These calculated values have been blurred a little, so none is exact.

We report the approximate r2SCAN meta-GGA ΔE relative to the closest pair (lowest found, q = 0, d = 4.81 Å) for Sc on the Zr site next to F on the O site in monoclinic ZrO2 as about 0.61 eV.
In approximate r2SCAN meta-GGA, the upper limit of the migration energy for three-dimensional diffusion associated with vacancy-assisted diffusion of substitutional F on N sites in orthorhombic Si2N2O (Cmc2_1, q = +3) (remark: r2SCAN's barrier changed by -0.31 eV from the smaller supercell to the larger, so it may not be converged in the cell's size; The guest and the vacancy have formal charges of one sign, so they may repel, and be kept together only by the definition; At the highest saddle the closed shell isn't the lowest electronic state) is about 6.51 eV.
With approximate r2SCAN meta-GGA, the E_bind (positive = bound) for Mg_{Hf}⁰ + Sc_{Hf}⁻ -> (Mg_{Hf}–Sc_{Hf})⁻ for Sc on the Hf site next to Mg on the Hf site in ferroelectric orthorhombic HfO2 (remark: the host may rearrange around Mg_Hf(0)) is about 0.91 eV.
We consider Sr on the Hf site next to La on the Zr site in ordered Hf0.5Zr0.5O2 (Pc, compositionally ordered alloy), for which the approximate HSE06 hybrid DFT metastable (-/2-) charge transition level above the VBM is 2.35 eV.
When Si on Y's site next to Si on Y's site in cubic Y2O3 (Ia-3) (remark: the host may rearrange around Si_Y–Si_Y(0)) is treated with approximate HSE06 hybrid DFT, the E_bind (positive = bound) for neutral pair from neutral constituents is 1.8 eV.
The approximate r2SCAN+rVV10 with HSE06 band edges value of the hole barrier from GaGeTe into HfNBr for hafnium nitride bromide/gallium germanium telluride bilayer (remark: this method failed a lab check: barrier for holes) is 1.80 eV.
The approximate HSE06 hybrid DFT number for the E_bind (positive = bound) for neutral pair from neutral constituents of Y on the Hf site next to Sc on the Hf site in monoclinic HfO2 (P2_1/c) is 1.22 eV.
